{"formula": "alpha-magnesium orthogermanate", "case": "(100) facet", "xc": "ML-r2SCAN+rVV10", "ionization energy [eV]": 6.0}
{"formula": "ZnTe (zinc telluride)", "sg": "Pbca", "case": "(111) facet", "xc": "ML-r2SCAN+rVV10", "ionization energy [eV]": 5.4}
{"formula": "Na₈As₂S", "sg": "C2/m", "case": "(20-1) facet", "xc": "ML-DFT-r2SCAN", "ionization energy [eV]": 2.6}
{"formula": "NH₄LuP₂O₇", "sg": "P2₁/c", "case": "(100) facet", "xc": "ML-DFT-r2SCAN", "ionization energy [eV]": 7.2}
{"formula": "LiNiPO4", "sg": "Cmcm", "case": "(011) surface", "xc": "ML-DFT-r2SCAN", "ionization energy [eV]": 6.3}
{"formula": "MnTb₂Se₄ (manganese terbium selenide)", "sg": "Pnma", "case": "(210) facet", "xc": "ML-r2SCAN+rVV10", "remark": "4f levels left out", "ionization energy [eV]": 5.5}
{"formula": "Rb₂SiP₂", "sg": "Ibam", "case": "(010) facet", "xc": "ML-DFT-r2SCAN", "ionization energy [eV]": 2.2}
{"formula": "InBrF₂", "sg": "Imma", "case": "(101) facet", "xc": "ML-r2SCAN+rVV10", "ionization energy [eV]": 7.6}
{"formula": "Sn₃TeSe₈", "sg": "R-3m", "case": "(02-21) facet", "xc": "ML-DFT-r2SCAN", "ionization energy [eV]": 5.6}
{"formula": "La2BrCl5", "sg": "Pm", "case": "(10-1) surface", "xc": "ML-r2SCAN+rVV10", "ionization energy [eV]": 7.8}
{"formula": "ScGa₇Nb₈O₃₂ (scandium gallium niobium oxide)", "sg": "Cm", "case": "(312) facet", "xc": "ML-DFT-r2SCAN", "ionization energy [eV]": 7.4}
{"formula": "FeTaO4", "sg": "Pnma", "case": "(001) surface", "xc": "ML-r2SCAN+U+rVV10", "ionization energy [eV]": 7.4}
{"formula": "Th₂Si₂NbN₇", "sg": "P-42₁m", "case": "(100) facet", "xc": "ML-DFT-r2SCAN", "ionization energy [eV]": 4.9}
{"formula": "Bi2CdO4", "sg": "Fddd", "case": "(111) surface", "xc": "ML-DFT-r2SCAN", "ionization energy [eV]": 4.8}
{"formula": "Ca₂PbO₄ (dicalcium lead tetraoxide)", "sg": "P-62m", "case": "(20-21) facet", "xc": "ML-DFT-r2SCAN", "ionization energy [eV]": 5.4}
{"formula": "ScBO₃ (scandium orthoborate)", "sg": "R-3c", "case": "(01-12) facet", "xc": "ML-r2SCAN+U", "ionization energy [eV]": 7.9}